Machine-learning estimates, not calculations

Compound; Theory; Remark; Work of separation W_sep [J/m^2]
cubic TmMg(100) on a hexagonal Nb₃Se₄(101̄0) substrate; ML-estimated r2SCAN+rVV10; -; 2.2
monoclinic Ag₂SiS₃(001) on a tetragonal InGaSb₂(001) [zincblende (100)] substrate; ML-estimated r2SCAN+rVV10; -; 1.1
Fm-3m TaN(100) on C2221 Y3TaO7(110); ML-estimated r2SCAN+rVV10; this method failed a lab check: work of separation; 2
cubic Ag(110) on a cubic Ca(100) substrate; ML-estimated r2SCAN+rVV10; -; 1.8